Neural-network predictions (not first-principles results):

[ML-r2SCAN] monoclinic Sr5Ru2 (C2/c), Ru/Sr site exchange, charge: 0: formation energy of a pair of neighbouring anti-site defects = 3.36 eV
[ML-r2SCAN] monoclinic Cs6AgCl5 (C2/m): ε_elec from r2SCAN = 2.66
[ML-r2SCAN] tetragonal EuNiSi3 (I4mm): bare plasma frequency ωpl = 3.52 eV
[ML-HSE06] cubic Rb2PtCl6 (Fm-3m): estimated bandgap energy = 3.02 eV